Surrogate-model predictions

Crystal, Theory, Remark, W_sep [J m-2]
Im-3m Na(100) on Pmmn Cu3Sn(021), surrogate r2SCAN+rVV10, -, 1.26
SrO (100) (Fm-3m) covered by TiSe2 (0001) (P-3m1), surrogate r2SCAN+rVV10, this method failed a lab check: work of separation, 0.49
F-43m InP(110) on Pna21 BiInO3(100), surrogate r2SCAN+rVV10, -, 1.22
Na2O (110) (Fm-3m) covered by PrCd (110) (Pm-3m), surrogate r2SCAN+rVV10, this method failed a lab check: work of separation, 1.74
Na2Se (111) (Fm-3m) covered by SmSI (0001) (R-3m), surrogate r2SCAN+rVV10, -, 0.29
P-31c Ti6O(10-10) on Fm-3m PbSe(100), surrogate r2SCAN+rVV10, this method failed a lab check: work of separation, 2.57
P63/mmc Hf3Al3C5(0001) on Im-3m W(100), surrogate r2SCAN+rVV10, -, 4.07
WO3 (001) (P4/nmm) covered by NiGe (001) (Pnma), surrogate r2SCAN+rVV10, this method failed a lab check: work of separation, 0.72
La (001) deposited on LaOCl (001) (matlockite structure), surrogate r2SCAN+rVV10, this method failed a lab check: a work of adhesion's change between two substrates, 0.61
ScB2 (0001) (P6/mmm) covered by IrGe4 (0001) (P3_121), surrogate r2SCAN+rVV10, -, 3.63
AlWO4 (20-1) (C2/m) covered by CuInSe2 (101) (I-42d), surrogate r2SCAN+rVV10, -, 0.7
ZnAl2Te4 (100) (I-4) covered by InN (11-20) (P6_3mc), surrogate r2SCAN+rVV10, -, 0.48